Estimates for ideal, clean interfaces

Within ML-predicted r²SCAN+rVV10, a CoSn2(101) (I4/mcm)/CsN3(100) (I4/mcm) stack (remark: this method failed a lab check: work of separation) is found to have a W_sep of 0.32 J m-2. Within ML-predicted r²SCAN+rVV10, P6/mmm YbSi2(11-21) on Im-3m Fe(100) is found to have a W_sep of 4 J m-2.